Approximate values from a learned model for possibly hypothetical materials.

Formula & Symmetry & Theory & Predicted band gap [eV] \\
\hline
In5Ga5Sb6N4 & Pmc21 & ML-HSE06 & 0.00 \\
In$_2$O(PO$_4$) & P$\bar{1}$ & ML-HSE06 & 3.47 \\
FeNiRu2 & P-3m1 & ML-HSE06 & 0.00 \\
Na$_3$NbTe$_4$ & Pnma & ML-HSE06 & 1.71 \\
Zn$_2$SeS & R3m & ML-DD-RSH-CAM with spin-orbit coupling & 3.16 \\
Bi3BW2O12 & Imma & ML-GW (G0W0@r2SCAN) & 3.39 \\
MnBF$_5$ & Immm & ML-HSE06 & 6.28 \\
Sr$_{12}$Ca$_2$Te$_{14}$As$_{15}$ & P$\bar{1}$ & ML-G0W0 with spin-orbit coupling & 0.90 \\